K(110) coating on NaCl(110) | ML-r2SCAN+rVV10 (remark: this method failed a lab check) | reversible work per unit area to separate the interface into two free surfaces 0.24 J/m^2
Mo(110) coating on Ta-terminated TaB2(0001) | ML-r2SCAN+rVV10 (remark: this method failed a lab check) | reversible work per unit area to separate the interface into two free surfaces 5.82 J/m^2
CuPd(110) coating on CoSi(001) | ML-r2SCAN+rVV10 (remark: this method failed a lab check) | reversible work per unit area to separate the interface into two free surfaces 3.55 J/m^2
AgMg(110) coating on ZnF2(100) | ML-r2SCAN+rVV10 (remark: this method failed a lab check) | reversible work per unit area to separate the interface into two free surfaces 1.30 J/m^2
Be(0001) on Ti2N(111) (anti-rutile structure) | ML-r2SCAN+rVV10 (remark: this method failed a lab check) | reversible work per unit area to separate the interface into two free surfaces 2.86 J/m^2
Cu(001) on Sb2O3(100) (valentinite structure) | ML-r2SCAN+rVV10 (remark: this method failed a lab check) | reversible work per unit area to separate the interface into two free surfaces 0.53 J/m^2
Pd(001) coating on Y2Si2O7(110) | ML-r2SCAN+rVV10 (remark: this method failed a lab check) | reversible work per unit area to separate the interface into two free surfaces 1.15 J/m^2
CuAu(101) coating on BeO(11−20) | ML-r2SCAN+rVV10 (remark: this method failed a lab check) | reversible work per unit area to separate the interface into two free surfaces 0.59 J/m^2
Co(0001) coating on rutile-type SiO2(110) | ML-r2SCAN+rVV10 (remark: this method failed a lab check) | reversible work per unit area to separate the interface into two free surfaces 1.17 J/m^2
Al3Sc(111) coating on NbB(010) | ML-r2SCAN+rVV10 (remark: this method failed a lab check) | reversible work per unit area to separate the interface into two free surfaces 3.68 J/m^2
CuZn(110) coating on LiYF4(101) | ML-r2SCAN+rVV10 (remark: this method failed a lab check) | reversible work per unit area to separate the interface into two free surfaces 0.38 J/m^2
Zn(0001) coating on ZnGa2O4(001) | ML-r2SCAN+rVV10 (remark: this method failed a lab check) | reversible work per unit area to separate the interface into two free surfaces 0.80 J/m^2
In(101) coating on Si-terminated Mo5Si3(110) | ML-r2SCAN+rVV10 (remark: this method failed a lab check) | reversible work per unit area to separate the interface into two free surfaces 1.60 J/m^2
Pd(001) on NbB(010) (CrB structure) | ML-r2SCAN+rVV10 (remark: this method failed a lab check) | reversible work per unit area to separate the interface into two free surfaces 4.94 J/m^2
Hf(0001) coating on MoSi2(001) | ML-r2SCAN+rVV10 (remark: this method failed a lab check) | reversible work per unit area to separate the interface into two free surfaces 4.38 J/m^2
Fe(110) on KCl(001) (rock salt structure) | ML-r2SCAN+rVV10 (remark: this method failed a lab check) | reversible work per unit area to separate the interface into two free surfaces 0.45 J/m^2
Ag(001) coating on Al-terminated Ti2AlC(0001) | ML-r2SCAN+rVV10 (remark: this method failed a lab check) | reversible work per unit area to separate the interface into two free surfaces 2.36 J/m^2
Ir(001) coating on NiGe(210) | ML-r2SCAN+rVV10 (remark: this method failed a lab check) | reversible work per unit area to separate the interface into two free surfaces 3.86 J/m^2
Ti(0001) on Ti-ended PbTiO3(100) (tetragonal perovskite structure) | ML-r2SCAN+rVV10 (remark: this method failed a lab check) | reversible work per unit area to separate the interface into two free surfaces 3.16 J/m^2
In(101) coating on Pd2Si(11−21) | ML-r2SCAN+rVV10 (remark: this method failed a lab check) | reversible work per unit area to separate the interface into two free surfaces 1.92 J/m^2
Sn(100) on SrO(001) (rock salt structure) | ML-r2SCAN+rVV10 (remark: this method failed a lab check) | reversible work per unit area to separate the interface into two free surfaces 0.67 J/m^2
Al(001) on LaAlO3(10−14) (rhombohedral perovskite structure) | ML-r2SCAN+rVV10 (remark: this method failed a lab check) | reversible work per unit area to separate the interface into two free surfaces 1.25 J/m^2
Pt(111) coating on LiGaO2(010) | ML-r2SCAN+rVV10 (remark: this method failed a lab check) | reversible work per unit area to separate the interface into two free surfaces 1.46 J/m^2
Rh(001) coating on MoSi2(101) | ML-r2SCAN+rVV10 (remark: this method failed a lab check) | reversible work per unit area to separate the interface into two free surfaces 5.10 J/m^2
Pt(111) coating on Sn-terminated Ti2SnC(0001) | ML-r2SCAN+rVV10 (remark: this method failed a lab check) | reversible work per unit area to separate the interface into two free surfaces 3.37 J/m^2
RuAl(110) on Al-ended AlB2(10−14) (aluminium diboride structure) | ML-r2SCAN+rVV10 (remark: this method failed a lab check) | reversible work per unit area to separate the interface into two free surfaces 3.45 J/m^2
Ir(001) coating on Zr-terminated Zr2SnC(0001) | ML-r2SCAN+rVV10 (remark: this method failed a lab check) | reversible work per unit area to separate the interface into two free surfaces 6.16 J/m^2
Ag(111) coating on Ni2B(101) | ML-r2SCAN+rVV10 (remark: this method failed a lab check) | reversible work per unit area to separate the interface into two free surfaces 2.76 J/m^2
Cu(001) on Ti2N(110) (anti-rutile structure) | ML-r2SCAN+rVV10 (remark: this method failed a lab check) | reversible work per unit area to separate the interface into two free surfaces 3.17 J/m^2
Ag(001) on LiGaO2(010) (β-NaFeO2 structure) | ML-r2SCAN+rVV10 (remark: this method failed a lab check) | reversible work per unit area to separate the interface into two free surfaces 0.93 J/m^2
Ti(0001) coating on MgF2(101) | ML-r2SCAN+rVV10 (remark: this method failed a lab check) | reversible work per unit area to separate the interface into two free surfaces 1.21 J/m^2
Rh(001) coating on Ta2C(01−11) | ML-r2SCAN+rVV10 (remark: this method failed a lab check) | reversible work per unit area to separate the interface into two free surfaces 5.19 J/m^2